## Cs2TlAgMn2Te4 [P21/c]
ML-HSE06 results
estimated band gap: 2.2 eV

## Fe$_4$Zn$_2$N [I4/mmm]
ML-r2SCAN results
estimated band gap: 0.0 eV